# Predictions of a model fitted to DFT for possibly hypothetical materials (not simulated directly)

We ran ML-r2SCAN+rVV10 on non-crystalline CaSiOx (Ca:Si = 53:47) (remark: a learned potential made the glass) and found that its density is 2.84 g/cm³.

When P4Si2V in No. 160 is calculated with ML-DFT-r2SCAN, the bulk modulus is 38.8 GPa.

When the (10-10) surface plane of Co3MnO8 in No. 186 is calculated with ML-DFT-r2SCAN, the adsorption energy of H by r2SCAN is -1.80 eV.

We ran an ML model of the bands' velocities (r2SCAN, with PBEsol's spin-orbit correction) on AlCo2Mn6Tb3W4 in No. 166 and found that its plasma energy in r2SCAN is 1.84 eV.

When Ca3Ta on top of a-ZrO2 is calculated with ML-DFT-r2SCAN (remark: a learned potential made the glass), the unrelaxed work of separation is 3.48 J/m².

When Ge2Hf3O16Si3 in No. 5 is calculated with ML-DD-RSH-CAM with spin-orbit coupling, the estimated band gap is 8.33 eV.

When NaCoFeF6 in P-31c is calculated with ML-DFT-HSE06, the electronic permittivity is 2.17.

We ran ML-DFT-r2SCAN on Ga3HInSe5 in No. 12 and found that its mean lattice thermal conductivity with one isotope of each element at 300 K by the Boltzmann equation in r2SCAN is 2.20 W/(m K).

We ran ML-r2SCAN+rVV10 on the In (001)/WSe2 monolayer contact and found that its unrelaxed work of separation is 0.37 J/m².

We ran ML-DFT-r2SCAN on the (110) surface plane of Ca2H6Ru in No. 225 (from the bulk band edges) and found that its ionization energy is 5.10 eV.

When the (001) surface of Zr6Nb2Ge5 in P1 is calculated with ML-DFT-r2SCAN, the work function is 3.58 eV.

We ran ML-GW (G0W0 from r2SCAN) on Ca2Ga2O5 in No. 46 and found that its estimated band gap is 4.79 eV.

We ran ML-DFT-r2SCAN on GaO4V2 in No. 141 and found that its shear modulus is 75 GPa.

When the (010) surface plane of BaLa2Se2Sn in No. 63 is calculated with ML-r2SCAN+rVV10, the surface energy is 0.48 J/m².

We ran ML-DFT-r2SCAN on In4Ru4Y5 in No. 87 and found that its shear modulus is 29.9 GPa.

We ran ML-r2SCAN+rVV10 on the (101) surface plane of Pb3PtS4 in No. 139 and found that its surface energy is 0.37 J/m².